Estimates for ideal, clean interfaces

Formula  Theory  Remark  Work of separation per unit area [J m-2]
fcc Al(100) deposited on hexagonal ScAl3C3(0001)  ML-r2SCAN+rVV10  this method failed a lab check: work of separation  1.39
cubic LaH2(111) deposited on cubic LaNi2(111)  ML-r2SCAN+rVV10  -  1.4